AlAs (P63mc), interstitial As by ML-r2SCAN with HSE06 band edges (remark: further charges may be stable) => acceptor ionization energy (0/−) 1.13 eV